A fitted model's guesses for known or invented materials:

InF3 (01-12) covered by CaF2 (110), fit 2 by ML-r2SCAN+rVV10 (remark: this method failed a lab check) → work of separation 0.61 J m-2
ZnAs (100) covered by ThO2 (110) by ML-r2SCAN+rVV10 (remark: this method failed a lab check) → work of separation 0.77 J m-2
Sc2O3 (110) covered by V5Si3 (110) by ML-r2SCAN+rVV10 (remark: this method failed a lab check) → work of separation 2.03 J m-2
CaMg2N2 (10-11) covered by InGaSb2 (100) [zincblende (110)], fit 3 by ML-r2SCAN+rVV10 (remark: this method failed a lab check) → work of separation 0.55 J m-2
AlSb (111)B covered by BaNiF6 (10-10) by ML-r2SCAN+rVV10 (remark: this method failed a lab check) → work of separation 2.55 J m-2
P4/nmm WO3(001) on C2/c LuNbO4(010) by ML-r2SCAN+rVV10 (remark: this method failed a lab check) → work of separation 0.54 J m-2
CaAu2O4 (110) [I4_1/a] covered by Au (110) by ML-r2SCAN+rVV10 (remark: this method failed a lab check) → work of separation 1.72 J m-2
AlN (10-10) covered by CoSi (100) by ML-r2SCAN+rVV10 (remark: this method failed a lab check) → work of separation 2.21 J m-2
Si2N2O (100) covered by Ti5Al2C3 (0001), fit 2 by ML-r2SCAN+rVV10 (remark: this method failed a lab check) → work of separation 4.43 J m-2
I4/mcm Hf2Ge(101) on P-1 HfZrO4(001) [baddeleyite (001)] by ML-r2SCAN+rVV10 (remark: this method failed a lab check) → work of separation 2.22 J m-2
Si (111) covered by Bi4Si3O12 (100) by ML-r2SCAN+rVV10 (remark: this method failed a lab check) → work of separation 1.86 J m-2
P-3m1 Sc2C(0001) on R-3m NaLuS2(0001) by ML-r2SCAN+rVV10 (remark: this method failed a lab check) → work of separation 0.36 J m-2
Ge2Sb2Te5 (0001) covered by LiI (100) by ML-r2SCAN+rVV10 (remark: this method failed a lab check) → work of separation 0.25 J m-2
R-3m Y2C(0001) on I-42d CuInSe2(110), fit 2 by ML-r2SCAN+rVV10 (remark: this method failed a lab check) → work of separation 2.34 J m-2
TiGe2 (111) covered by Ta2C (10-10) by ML-r2SCAN+rVV10 (remark: this method failed a lab check) → work of separation 4.01 J m-2
RuSi (110) covered by InS (101) by ML-r2SCAN+rVV10 (remark: this method failed a lab check) → work of separation 1.58 J m-2
Zn3Mo2O9 (10-2) covered by trigonal La2O3 (0001), fit 2 by ML-r2SCAN+rVV10 (remark: this method failed a lab check) → work of separation 1.08 J m-2
Ho2O2Se (01-11) covered by NbSb2 (10-1) by ML-r2SCAN+rVV10 (remark: this method failed a lab check) → work of separation 0.43 J m-2
BaZnO2 (01-12) covered by Au (111) by ML-r2SCAN+rVV10 (remark: this method failed a lab check) → work of separation 1.14 J m-2
CuGaS2 (101) covered by monoclinic ZrO2 (11-1) by ML-r2SCAN+rVV10 (remark: this method failed a lab check) → work of separation 0.81 J m-2
Fm-3m TiN(100) on I4/mmm Sr4P2O(110) by ML-r2SCAN+rVV10 (remark: this method failed a lab check) → work of separation 0.59 J m-2
V (100) covered by PtAs2 (110) by ML-r2SCAN+rVV10 (remark: this method failed a lab check) → work of separation 3.78 J m-2
Cu (100) covered by SnSe2 (0001) by ML-r2SCAN+rVV10 (remark: this method failed a lab check) → work of separation 1.76 J m-2
SrAs (10-10) covered by Ti2AlC (0001) by ML-r2SCAN+rVV10 (remark: this method failed a lab check) → work of separation 2.50 J m-2
YNbO4 (010) covered by Ni3S2 (10-11) by ML-r2SCAN+rVV10 (remark: this method failed a lab check) → work of separation 0.62 J m-2
LaMg2 (100) covered by FeCo (110) by ML-r2SCAN+rVV10 (remark: this method failed a lab check) → work of separation 2.64 J m-2
FeP2 (101) covered by Pt (110) by ML-r2SCAN+rVV10 (remark: this method failed a lab check) → work of separation 3.92 J m-2
TaB2 (10-11) covered by Cr2AlC (0001) by ML-r2SCAN+rVV10 (remark: this method failed a lab check) → work of separation 4.75 J m-2
I41md TaAs(001) on P63/mmc CaIn2P2(0001), fit 2 by ML-r2SCAN+rVV10 (remark: this method failed a lab check) → work of separation 2.84 J m-2
Cu2GeSe3 (010) covered by Ag (111) by ML-r2SCAN+rVV10 (remark: this method failed a lab check) → work of separation 1.17 J m-2
tetragonal CaTiO3 (210) covered by ZrCoBi (110) by ML-r2SCAN+rVV10 (remark: this method failed a lab check) → work of separation 1.59 J m-2
P42/mnm MoO2(100) on P42/mnm TiO2(100) by ML-r2SCAN+rVV10 (remark: this method failed a lab check) → work of separation 2.51 J m-2